| crystal | symmetry | case | method | remark | result |
|---|---|---|---|---|---|
| C20H20O6 | No. 2 | - | ML-r²SCAN+rVV10 | - | hole mass 7.2 m_e |
| ZrCoSn | P-62m | - | ML-r²SCAN, from the Fermi surface | - | ⟨ħω_p⟩ 1.75 eV |
| Mg2Cr3MoTe8 | No. 166 | - | ML-r²SCAN+rVV10 | - | bulk elastic modulus 56 GPa |
| Ge2(TiN2)N2 | No. 164 | interstitial germanium | ML-r²SCAN with HSE06 band edges | further charges may be stable | acceptor ionization energy (0/-) 2.10 eV |
| C7H10AgClN2Ga4 | No. 160 | - | ML-r²SCAN+rVV10 | - | E_f -0.16 eV atom⁻¹ |
| Ba2PtGaO2 | P4/nmm | - | ML-r2SCAN | - | estimated energy band gap 0.00 eV |
| CuAu (101) on a B-terminated NbB2 (0001) substrate | - | - | ML-r²SCAN+rVV10 | this method failed a lab check | separation work 2.75 J m⁻² |
| In0.625Al0.3125Ga0.0625As0.75P0.25/AlAs0.4375Sb0.5625 on In0.875Al0.125As(001) | - | - | ML-HSE06 with spin–orbit coupling | this method failed a lab check | barrier height for electrons going from the first layer to the second layer 0.62 eV |
| LaMg3(221) surface | No. 221 | - | ML-r2SCAN | - | electron work function 3.19 eV |
| InGaAs (In content 31.25%)/Al0.0625Ga0.9375P0.875Sb0.125 interface, strained to In0.75Al0.25P (001) | - | - | ML-HSE06 with spin–orbit coupling | this method failed a lab check | barrier height for holes going from the first layer to the second layer 0.01 eV |
| bilayer Pt2SbTe2 | - | - | ML-r²SCAN+rVV10 | this method failed a lab check | work of adhesion (W_ad) 0.559 J m⁻² |
| MgHfZr4N6 | No. 166 | - | ML-r2SCAN | - | bulk elastic modulus 243 GPa |